Estimates, from a fitted model

Columns: ML-estimated highest phonon frequency [cm⁻¹]; ML-estimated Debye temperature Θ_D [kelvin]; ML-estimated Young's modulus [GPa]
NdPdO3, 584 383 160
SrGa₂AgAs₂P, 318 269 80
LaSbSeF₆, 520 247 49
GdBiO₃, 604 283 110
Ba₂NiSO₆, 1056 357 100
Gd3ZnSb8Cl3O16, 676 292 76
Pr₀.₂Ho₀.₈Ta₆, 217 227 150
PdSbSr, 181 221 69
Sm₃YB₄O₁₂, 1279 497 160
Ir₀.₁₄Cr₀.₈₆O₂, 761 622 250
PPb₃O₄F₃, 1063 207 48
K₄MgP₂, 406 228 21
Cs₃TaHOF₇ (space group #15), 1327 165 24
AgHg₂PS₄, 541 171 37
Sr2MnTeS6, 408 250 50
Ti₀.₀₄Zr₀.₉₆S₂, 341 277 62